Estimates for ideal, clean interfaces

## bct In(101) on a body-centered cubic V(110) substrate
ML-predicted r2SCAN+rVV10 results
ideal work of separation: 2.8 J/m²

## hexagonal Sc5Si3(0001) on a body-centered cubic Nb(110) substrate
ML-predicted r2SCAN+rVV10 results
ideal work of separation: 3.44 J/m²

## P63/mmc Mg(10-11) on Cmce Ba2PdF6(100)
ML-predicted r2SCAN+rVV10 results
remark: this method failed a lab check: work of separation
ideal work of separation: 1.22 J/m²

## Chevrel-phase Mo3Te4(01-12) on a hexagonal Nb5N6(10-12) substrate
ML-predicted r2SCAN+rVV10 results
ideal work of separation: 1.08 J/m²